β-Al$_{0.5}$In$_{0.25}$Ga$_{1.25}$O$_{3}$–β-Al$_{1.25}$In$_{0.25}$Ga$_{0.5}$O$_{3}$ heterointerface, coherently strained to (001)-oriented β-Ga$_{2}$O$_{3}$
functional: an ML model of a dielectric-dependent hybrid + spin-orbit coupling
remark: this method failed a lab check
valence band offset of β-Al$_{0.5}$In$_{0.25}$Ga$_{1.25}$O$_{3}$ with respect to β-Al$_{1.25}$In$_{0.25}$Ga$_{0.5}$O$_{3}$: 0.29 eV